Estimates, from a fitted model

Columns: ML-estimated Poisson's ratio; ML-estimated highest Γ-point phonon frequency [cm⁻¹]; ML-estimated atomic volume [Å³/atom]; ML-estimated formation enthalpy [eV/atom]; ML-estimated thermal conductivity [W/(m K)]
Zr6ZnGeC4 0.21 614 15.28 -0.9 17.6
Ti$_4$Hf$_{0.9}$Zr$_{0.1}$C$_4$N (space group No. 225) 0.18 750 10.78 -1.2 28.6
HfO$_{0.126}$Te$_{0.014}$N$_{0.77}$ 0.28 585 12.17 -2.0 19.3
SmCd2Ag2 0.35 168 22.1 -0.28 28.2
YCBr$_3$Cl$_3$ 0.29 969 30.3 -1.2 1.16
F$_2$ 0.27 1108 15.15 -0.22 2.33
Nb$_{0.6}$Zr$_{0.4}$C$_{0.87}$ (niobium zirconium carbide) 0.21 664 12.34 -0.9 30.5
Li$_{0.004}$Mn$_{1.071}$Zn$_{0.009}$Ag$_{0.016}$Te 0.31 201 26.3 -0.53 2.05
Ta$_{23}$Nb$_6$ intermetallic 0.35 194 18.03 -0.04 48.7
Co$_{0.6}$Ni$_{0.4}$ intermetallic 0.30 281 10.99 -0.04 142
MgIn$_4$ intermetallic 0.37 162 24.9 -0.08 56
ReCo$_2$ intermetallic 0.29 264 11.96 0.00 36.5
Cu$_2$Ga$_{0.14}$Ge$_{0.86}$Se$_3$ 0.27 288 21.7 -0.32 1.59
Rb3FeF6 0.31 495 18.20 -2.9 1.50
Ni$_4$C (nickel carbide) 0.34 688 9.87 0.02 25.2
ZnAl$_2$Si$_2$ 0.27 381 18.26 -0.06 18.0